Estimates, from a fitted model

ML-estimated Debye temperature [kelvin]
Zr₃Sb (zirconium antimonide) | 210
BaYb₂S₄ (barium ytterbium sulfide) | 250
P4/mmm CCeSi₂W₂ | 360
Cu₂SiO₄ | 480
CsRu₂As₂ (cesium ruthenium arsenide) | 220
LaCu₀.₃₈Au₀.₀₂Te₂ (lanthanum copper gold telluride) | 210
intermetallic Ru₃W | 450
Nb3CrO6 | 520
intermetallic La₂CoIr₅ (Pbam) | 180
intermetallic LaPdAl | 230
Zn₃AuN (zinc gold nitride) | 250
intermetallic Sc₀.₄Gd₀.₆ | 210
intermetallic Ce₃Cd₉Cr | 180
AlGeAs | 370
CaN (calcium nitride) | 460
C2/c NaLuW₂O₈ | 310
intermetallic CaGa₃Ru₃ | 330
Fd-3m SrCo2 | 240
C₆Na | 580
HfIrSn₀.₀₁Si₀.₉₉ (hafnium iridium tin silicide) | 320
intermetallic CeTlPt | 180
P4/ncc CaSb₄Pt₂ | 190
Cu6Mo6C | 420
YbB₂C₂ | 540